Estimates from a network trained on simulations for real and hypothetical materials

amorphous Sb27Te22S51 by ML-r2SCAN+rVV10 (remark: a learned potential made the glass) → Young's modulus E 20 GPa
glassy SiYOxNy (Si:Y = 63:37, O:N = 78:22) by ML-r2SCAN (remark: a learned potential made the glass) → energy of formation per atom -2.8 eV atom⁻¹
I4/mmm In(101) on Pmc21 ScAlN2(110) [wurtzite (10-10)], fit 2 by ML-r2SCAN+rVV10 (remark: this method failed a lab check) → work of separation 1.2 J m-2
NiAs/Ge(110) contact by ML-r2SCAN with HSE06 band edges (remark: this method failed a lab check) → n-SBH 0.6 eV
a-SiO2/SnO_x/a-HfO2 by ML-r2SCAN (remark: a learned potential made the glass; this method failed a lab check; the HfO2 is largely crystalline) → threshold voltage shift -0.02 V
Ti2NbC2 [C2/m] by ML-r2SCAN → enthalpy of formation -0.8 eV atom⁻¹
Na2TeIF5 [P2_1/c] by ML-r2SCAN → effective hole mass 6 mₑ
PdHg(101) [P4/mmm] with a Na(111) [Im-3m] overlayer by ML-r2SCAN+rVV10 (remark: this method failed a lab check) → work of separation 1.3 J m-2
Ta2Pt3Se8 [Pbam], Eu on the Pt site (Eu(Pt)) by ML-DD-RSH-CAM (remark: further charges may be stable) → (+1/0) charge transition level above the VBM 0.7 eV
interface of InxAl1−xAs (x = 0.1875) with Si1−xSnx (x = 0.0625), pseudomorphic on Si0.21875Ge0.78125(001) by ML-HSE06 + spin-orbit coupling (remark: this method failed a lab check) → band offset CBM(Si0.9375Sn0.0625) − CBM(In0.1875Al0.8125As) -0.5 eV
CaBi2 [Cmcm], neutral Ca vacancy (V(Ca)), Ca-rich by ML-r2SCAN+rVV10 → ΔEf 2.8 eV
interface of InxGa1−xAs (x = 0.5625) with InxAl1−xAs (x = 0.0625), pseudomorphic on InAs(110) by ML-HSE06 + spin-orbit coupling (remark: this method failed a lab check) → band offset VBM(In0.5625Ga0.4375As) − VBM(In0.0625Al0.9375As) 0.3 eV